Values estimated by a neural network for real and hypothetical materials (not calculations):

Ir [Fm-3m, no. 225], dilute La dopant | ML-DFT (r2SCAN) | solution energy relative to the elemental solute 1.77 eV
LiTa2O4N [Cmcm], at 300 K | ML-DFT (r2SCAN) | kL (no isotope scattering) 8.3 W/(m·K)
monolayer BiOI contacted by Ti2CCl2 | ML-r2SCAN+rVV10 with HSE06 band edges (remark: this method failed a lab check) | Ec − EF at the interface -0.04 eV
Zr2CHf [C2/c, no. 15] | ML-DFT (r2SCAN) | E_form -0.55 eV per atom
I41/amd Sn(101) on Fm-3m TmH2(111) | ML-r2SCAN+rVV10 (remark: this method failed a lab check) | work per unit area to separate the interface into two free surfaces 1.46 J m-2
LiSc2Au3 [P4/mmm], (103) surface | ML-RPBE | oxygen adsorption energy calculated with the RPBE functional -1.99 eV
amorphous Co69B19Nb12 | ML-DFT (r2SCAN) (remark: a learned potential made the glass; the modulus is about 15% above a fully relaxed glass's) | tensile modulus 182 GPa
SrSnGe3O9 [P3221, no. 154] | ML-hybrid DFT (HSE06) | estimated band gap Eg 4.86 eV
RbGaCu6Se5 [C2/c] | ML-r2SCAN+rVV10 | valence-band hole effective mass 0.83 m_e
Zr4Co3Ni [Pmm2, no. 25] | ML-DFT (r2SCAN) | plasma frequency 2.65 eV
Sn3MnPt4 [R-3m], (0001) surface | an ML model of the study of adsorption in HSE06 (starting from r2SCAN's structures) | HSE06 ΔE_ads(H) -0.20 eV
WRh3 on GaN(0001) | ML-r2SCAN with HSE06 band edges (remark: this method failed a lab check) | Ec − EF at the interface 1.64 eV